Machine-learning estimates, not calculations

With ML-r2SCAN+rVV10, we obtain for Ibam Ba2ZnSb2(110) on R-3m RbSmSe2(10-14) a work of interfacial separation of 0.44 J/m2. Calculations on the fcc Cu(100)/tetragonal WSi2(101) interface with ML-r2SCAN+rVV10 yield a work of interfacial separation of 3.22 J/m2. With ML-r2SCAN+rVV10, we obtain for the tetragonal Ba3SiO5(001)/hexagonal CdSe(11-20) interface a work of interfacial separation of 0.89 J/m2. Calculations on the hexagonal InGaO3(11-20)/cubic SrS(100) interface with ML-r2SCAN+rVV10 yield a work of interfacial separation of 1.72 J/m2. Calculations on the rock-salt ThP(100)/monoclinic MoO2(010) interface with ML-r2SCAN+rVV10 yield a work of interfacial separation of 1.8 J/m2. With ML-r2SCAN+rVV10, we obtain for the cubic Mo3Ge(100)/tetragonal NbAs(001) interface a work of interfacial separation of 5.15 J/m2. Calculations on the orthorhombic BaAg2(011)/tetragonal MnIr(112) interface with ML-r2SCAN+rVV10 yield a work of interfacial separation of 2.16 J/m2. With ML-r2SCAN+rVV10, we obtain for the monoclinic Pt6Si5(001)/fcc Rh(111) interface a work of interfacial separation of 4.69 J/m2. With ML-r2SCAN+rVV10, we obtain for Pmmn CuTe(001) on I-42m Cu2CdSnS4(001) (remark: this method failed a lab check: work of separation) a work of interfacial separation of 0.28 J/m2. With ML-r2SCAN+rVV10, we obtain for P63/mmc BaNiO3(10-10) on R-3 ZnPdF6(01-12) a work of interfacial separation of 1.11 J/m2. With ML-r2SCAN+rVV10, we obtain for Fm-3m Ca(100) on Im-3m Cr(110) a work of interfacial separation of 2.14 J/m2. With ML-r2SCAN+rVV10, we obtain for the C40 TaGe2(0001)/orthorhombic GeF2(011) interface (remark: this method failed a lab check: work of separation) a work of interfacial separation of 1.09 J/m2.